Machine-learning estimates, not calculations

At the ML-predicted r2SCAN+rVV10 level, a LaRu2(110) [Fd-3m]/tantalum nitride (10-11) [P-62m] junction shows a work of interfacial separation of 3.62 J/m².
According to ML-predicted r2SCAN+rVV10, Fm-3m Co2FeAl(110) on R-3m CsICl2(01-12) (remark: this method failed a lab check: work of separation) has a work of interfacial separation of 1.66 J/m².
According to ML-predicted r2SCAN+rVV10, Fm-3m Co2FeAl(110) on Pm-3m Ni3Ge(110) has a work of interfacial separation of 4.26 J/m².
According to ML-predicted r2SCAN+rVV10, an aluminum(110) [Fm-3m]/V3B2(201) [P4/mbm] junction has a work of interfacial separation of 3.35 J/m².
At the ML-predicted r2SCAN+rVV10 level, a calcium(001) coating on V-ended vanadium diboride (0001) (remark: this method has passed no lab check, and failed one on pairs that react) shows a work of separation (WoS) of 1.95 J/m².
According to ML-predicted r2SCAN+rVV10, a Zr2Ni(110) [I4/mcm]/gallium antimonide (100) [F-43m] junction (remark: this method failed a lab check: work of separation) has a work of interfacial separation of 3.19 J/m².
According to ML-predicted r2SCAN+rVV10, a ruthenium(10-11) [P63/mmc]/tantalum oxynitride (100) [P21/c] junction (remark: this method failed a lab check: work of separation) has a work of interfacial separation of 2.03 J/m².
At the ML-predicted r2SCAN+rVV10 level, a Pt3Sn(111) coating on hafnium carbide (001) (remark: this method has passed no lab check, and failed one on pairs that react) shows a work of separation (WoS) of 2.59 J/m².
According to ML-predicted r2SCAN+rVV10, a LiTl(111) [Pm-3m]/scandium monogermanide (111) [Cmcm] junction has a work of interfacial separation of 1.29 J/m².
According to ML-predicted r2SCAN+rVV10, Pm-3m BaNbO3(100) on C2/m Sr2Ru3O10(10-1) has a work of interfacial separation of 3.87 J/m².
According to ML-predicted r2SCAN+rVV10, a trivanadium silicide (100) [Pm-3n]/magnesium tantalate (100) [P42/mnm] junction (remark: this method failed a lab check: work of separation) has a work of interfacial separation of 2.19 J/m².
According to ML-predicted r2SCAN+rVV10, a SrGd2O4(001) [Pnma]/strontium molybdate (101) [I41/a] junction has a work of interfacial separation of 0.97 J/m².
At the ML-predicted r2SCAN+rVV10 level, a vanadium(110) [Im-3m]/potassium trisulfide (110) [Cmc21] junction (remark: this method failed a lab check: work of separation) shows a work of interfacial separation of 2.17 J/m².
According to ML-predicted r2SCAN+rVV10, a niobium digermanide (10-10) [P6222]/Ba2ZnAs2(010) [Ibam] junction (remark: this method failed a lab check: work of separation) has a work of interfacial separation of 1.29 J/m².
At the ML-predicted r2SCAN+rVV10 level, a lanthanum dihydride (111) [Fm-3m]/V3Sb(100) [Pm-3n] junction shows a work of interfacial separation of 2.02 J/m².
According to ML-predicted r2SCAN+rVV10, a titanium diboride (10-11) [P6/mmm]/lead titanate (100) [P4mm] junction (remark: this method failed a lab check: work of separation) has a work of interfacial separation of 2.09 J/m².